# Surrogate-model predictions for materials that may not exist (not first-principles results)

With ML-r2SCAN meta-GGA, we obtain for CoPtZnGa (space group F-43m) a longitudinal sound speed of 4.53 km/s.
Calculations on CaAgVO₄ (space group Cmcm) with ML-r2SCAN meta-GGA yield a hydrostatic bulk modulus of 92 GPa.
With ML-r2SCAN+rVV10, we obtain for rhombohedral Ba₃Nb₂O₈(011̄2)/orthorhombic RuSb₂(101) an interface dipole of -1.60 eV.
Calculations on CaMgO2 (space group R-3m) with ML-r2SCAN+U yield a hole density of states mass of 2.97 m_e.
With ML-r2SCAN+rVV10, we obtain for GdHF2 (space group R3m) a hole mass (along c) of 2.64 m_e.
With ML-r2SCAN meta-GGA, we obtain for Y3Al3CuAg2 (space group P-62m) a reflectance (550 nm) of 53.5 %.
Calculations on Sr₂Ni(HWS₃)₂(WS₃)₂ (space group R3m) with ML-r2SCAN meta-GGA yield an estimated gap slope with log volume of 1.38 eV.
With ML-r2SCAN+rVV10, we obtain for a Ru(0001) coating on calcium hexaboride-structured LaB₆(111) a spacing of 1.71 Å.
With ML-r2SCAN meta-GGA, we obtain for SrZnRhSi₂ (space group I4̄m2) an elastic constant (C13) of 71 GPa.
Calculations on LaPdIn (space group C2/m) with ML-r2SCAN meta-GGA yield a permittivity at 633 nm (ε1) of -2.1.
With ML-r2SCAN meta-GGA, we obtain for Ga₃V₂S₇ (space group P6̄) a density of 3.53 g/cm³.
Calculations on BaHfAs2W2O14 (space group P-1) with ML-r2SCAN meta-GGA yield a reflectance below the gap of 0.096.
Calculations on Y₈Mg₃ZnO₁₆ (space group Fd3̄m) with ML-r2SCAN meta-GGA yield a hole polaron binding of 332 meV.
With ML-r2SCAN meta-GGA, we obtain for VMoGaC (space group P6₃mc) a highest plasma frequency of 4.65 eV.
Calculations on BaMg₃In₄NiPt₂ (space group Amm2) with ML-r2SCAN meta-GGA (remark: probably metallic, and in good metals electrons carry most of the heat) yield a minimum lattice thermal conductivity of 0.564 W/(m K).
Calculations on NbMnAg6 (space group P4/mmm) with ML-r2SCAN meta-GGA yield a resistivity times mean free path of 17.2 ×10⁻¹⁶ Ω m².